formula	symmetry	system	theory	remark	result
a-Ge<sub>28</sub>Si<sub>39</sub>Se<sub>33</sub> (at.%)	-	-	ML-r²SCAN	a learned potential made the glass	static relative permittivity ε<sub>r</sub> 13.5
Y<sub>2</sub>ThIr<sub>8</sub>PbGe<sub>6</sub>Si<sub>2</sub>	P4/mmm, No. 123	-	ML-GGA-PBEsol	-	predicted band gap 0.00 eV
LiBa<sub>2</sub>ReO<sub>6</sub>	Fm-3m, No. 225	V<sub>O</sub> migration, ion charge: -2, path: the easiest	ML-r2SCAN on a learned potential's paths	-	migration barrier E<sub>m</sub> 0.94 eV
AgI(221) surface	Fm-3m, No. 225	-	ML-r²SCAN	-	VBM depth below vacuum 5.65 eV
ZrPt2Au	I-4m2	(100) surface	ML-r²SCAN	-	WF 4.66 eV
Na9Ti2Cd3Bi3O5	Pmm2	-	ML-r2SCAN+rVV10	-	bulk modulus K 37.9 GPa
Mn<sub>2</sub>Be<sub>2</sub>CoPbF<sub>18</sub>	P2<sub>1</sub>, No. 4	-	ML-r2SCAN+U and HSE06	-	static ε<sub>r</sub> 7.2
Au	Fm-3m, No. 225	Au hopping between interstitial positions, path: the easiest	ML-r2SCAN on a learned potential's paths	-	migration barrier E<sub>m</sub> 0.13 eV
MgHf<sub>2</sub>N<sub>3</sub>(11-1) surface	C2/m, No. 12	-	ML-r²SCAN	-	surface energy 1.74 J/m²
Sr<sub>2</sub>W<sub>2</sub>Zn	C2/c, No. 15	-	ML-r²SCAN	-	resistivity ρ at 300 K 71 micro-ohm cm
P21/c Ag2SiS3(001) on F-43m AlAs(100)	-	-	ML-r2SCAN+rVV10 with HSE06 band edges	-	valence band discontinuity ΔE<sub>v</sub> (positive if higher in Ag<sub>2</sub>SiS<sub>3</sub>) -0.99 eV
La<sub>6</sub>Er<sub>2</sub>P<sub>7</sub>Pd<sub>6</sub>	P4<sub>1</sub>, No. 76	-	ML-r²SCAN	-	Drude plasma frequency 1.78 eV